Estimates for ideal, clean interfaces

ML-predicted r²SCAN+rVV10 gives hexagonal Zr(0001)/orthorhombic Nb5B6(010) a work of separation of 4.36 J/m².
ML-predicted r²SCAN+rVV10 gives B2 HoRh(110)/CrB-type NiB(010) a work of separation of 3.03 J/m².